| crystal | symmetry | system | method | remark | result |
|---|---|---|---|---|---|
| chalcopyrite MgSnP$_{2}$(310) | - | - | ML-DFT-r2SCAN | - | adsorption energy of H by r2SCAN -0.55 eV |
| Fm-3m Cu(110) on P63/mmc WS2(0001) | - | - | ML-r2SCAN+rVV10 with HSE06 band edges | this method failed a lab check | electron barrier 0.54 eV |
| melilite-type Ba$_{2}$MgSi$_{2}$O$_{7}$ | - | - | ML-r2SCAN and HSE06 | - | static dielectric constant 7.9 |
| ScSrRh$_{3}$(010) | Cmcm | - | ML-r2SCAN+rVV10 | - | work function 2.51 eV |
| BiRu on amorphous Al2O3 with 4.5 O/nm² between them | - | - | ML-DFT-r2SCAN | a learned potential made the glass | unrelaxed work of separation 1.49 J/m² |
| film of Co$_{3}$Ru on amorphous SiO$_{2}$ | - | - | ML-DFT-r2SCAN | a learned potential made the glass | unrelaxed work of separation 0.94 J/m² |
| silicon-selenium-sulfur glass (8 at.% Si, 51 at.% Se and 41 at.% S) | - | - | ML-r2SCAN with HSE06's shift | a learned potential made the glass; this method failed a lab check | predicted Tauc gap 1.78 eV |
| CuMg(OH)$_{4}$(001) | P-1 | - | ML-DFT-r2SCAN | - | ionization potential 4.08 eV |
| K2SnBr6 | P21/c | - | ML-r2SCAN+rVV10 | - | mean electron effective mass 0.67 electron masses |
| Zr$_{3}$GeO$_{8}$(103)/CaMg$_{2}$As$_{2}$(0001) interface | - | - | ML-r2SCAN+rVV10 | this method failed a lab check | work of separation 1.66 J/m² |
| Zr2Si2AsTe | P4/nmm | Zr and Si on each other's sites, charge: 0 | ML-DFT-r2SCAN | - | energy to exchange two nearby atoms 3.14 eV |
| MgAg$_{3}$ | Pmmn | - | ML-DFT-r2SCAN | - | predicted band gap 0.00 eV |